Learned estimates of DFT results for materials that may not exist.

With ML-r2SCAN, we obtain for Ru solute in Al at 850 K a ΔG_seg at grain boundaries of -0.47 eV.

With ML-r2SCAN, we obtain for non-crystalline Te0.45Ta0.29Al0.26O2.02 (remark: a learned potential made the glass) a low-frequency dielectric constant of 15.1.

Calculations on KSr2F5 (C2) (at 300 K) with ML-r2SCAN yield a κ_lat without phonon-isotope scattering of 2.55 W/(m·K).

With ML-r²SCAN+U and HSE06, we obtain for Li5AgO4 (Fddd) a static dielectric constant of 9.6.

With ML-r2SCAN, we obtain for Pd3Tc/a-Al2O3, with 7 O/nm² at the interface (remark: a learned potential made the glass) a rigid work of separation of 1.89 J/m2.

Calculations on a Zn_{Sr} center in Li4SrP2 (R-3m) with ML-HSE06 (remark: further charges may be stable) yield an ε(0/-) − Ev of 1.68 eV.

Calculations on FeAl on 3C-SiC(001) with ML-r2SCAN yield an areal energy density of the interface of 2.05 J/m2.

With ML-r2SCAN, we obtain for Cd and Sc on each other's sites in ScCd3 (Pm-3m) (charge: 0) a total energy change on exchanging the positions of two nearby atoms of 1.34 eV.

With ML-r2SCAN, we obtain for PtGeTe (P2_13) (absolute temperature 300 K) a κ_lat without phonon-isotope scattering of 15.4 W/(m·K).

With ML-HSE06, we obtain for non-crystalline Ge0.28Si0.14As0.13Te0.37Se0.08 (remark: a learned potential made the glass) a predicted band gap excluding tail states of 1.48 eV.

With an ML model of the study of a defect (r²SCAN+rVV10, against HSE06's band edges), we obtain for a Sb_{S} center in Li2SiS3 (Cmc2_1) (remark: further charges may be stable) an E_form (mid-gap Fermi level, growth conditions favoring the defect) of 1.81 eV.

With ML-r2SCAN, we obtain for the (101) surface of Ca2Ag3Au4 (Fmmm) a γ_surf of 0.87 J/m2.

With an ML model of a learned potential, we obtain for non-crystalline Ge0.19As0.07Te0.32S0.42 a density ρ of 3.86 g/cm^3.

Calculations on a N_{O} center in Gd4Mo3W3O24 (Ia-3d) (under the most favorable growth conditions for the defect) with ML-r²SCAN with HSE06 band edges (remark: further charges may be stable) yield a defect formation enthalpy with the Fermi energy at midgap of 3.59 eV.

Calculations on Ia-3 scandium oxide (110) with a P6_3/mmc rhenium (0001) overlayer with ML-r²SCAN+rVV10 with HSE06 band edges (remark: this method failed a lab check) yield an electron barrier height of 1.84 eV.

With ML-r²SCAN+rVV10, we obtain for the (0001) surface of MoBSe3 (P-3m1) a valence band maximum below the vacuum level of 5.34 eV.

With ML-r2SCAN, we obtain for GaPtGe (P213) a rigidity modulus of 32.4 GPa.

With ML-r2SCAN, we obtain for Rb2La4O4Te3 (I4/mmm) an effective hole mass of 0.85 m_0.

Calculations on the (010) surface of GaTaO4 (P2/c) with ML-r2SCAN yield a valence band maximum below the vacuum level of 7.62 eV.

With ML-r2SCAN, we obtain for Sc4TaTc6C8 (R-3m) an E_form of -0.43 eV atom⁻¹.

Calculations on MgMnCo2 (P4/mmm) with ML-r2SCAN yield a ħω_p of 3.45 eV.

With ML-r2SCAN, we obtain for a v_{C}^{×} center in V2SnC (P6_3/mmc) (under carbon-rich conditions) a formation energy E_f of 2.09 eV.

Calculations on an isolated Hf solute atom in body-centered cubic Re with ML-r2SCAN yield a solution energy relative to the elemental solute of -0.58 eV.

With ML-HSE06 with spin–orbit coupling, we obtain for GaP1−xSbx (x = 0.6875)/Al0.625Ga0.375As0.4375Sb0.5625, coherently strained to (001)-oriented InP (remark: this method failed a lab check) a conduction band step from GaP0.3125Sb0.6875 to Al0.625Ga0.375As0.4375Sb0.5625 of 0.30 eV.

With ML-r2SCAN, we obtain for Mn2NiRh (P4mm) a bulk modulus B0 of 154 GPa.

Calculations on KTaxNb1−xO3 (x = 0.5)/LaGaxSc1−xO3 (x = 0.25), coherently strained to (001)-oriented NdGaO3 with an ML model of a dielectric-dependent hybrid with spin–orbit coupling (remark: this method failed a lab check) yield a valence band step from LaGa0.25Sc0.75O3 to KTa0.5Nb0.5O3 of -0.21 eV.

Calculations on Pm-3m TaIr3(100) on Cmcm Al2TiO5(010) with ML-r²SCAN+rVV10 (remark: this method failed a lab check) yield a work of separation W_sep of 2.00 J/m2.

Calculations on a (100)-oriented surface of CdMg2Te3 (Imm2) with ML-r²SCAN+rVV10 yield a valence band maximum below the vacuum level of 6.00 eV.

With ML-r2SCAN, we obtain for CsKC2 (P2_1/c) an effective hole mass of 6.0 m_0.

Calculations on Br vacancy in HfNBr (R-3m) with ML-r²SCAN+rVV10 with HSE06 band edges (remark: further charges may be stable) yield an ε(+/0) − Ev of 2.57 eV.

Calculations on gallium arsenide/InxGa1−xP (x = 0.125), coherently strained to (001)-oriented AlAs0.3125P0.6875 with ML-HSE06 with spin–orbit coupling (remark: this method failed a lab check) yield a conduction band step from GaAs to In0.125Ga0.875P of 0.10 eV.

With ML-r2SCAN, we obtain for Sr3CaB8S16 (P-1) (remark: without LO-TO splitting) a top zone-centre optical mode of 942 cm^-1.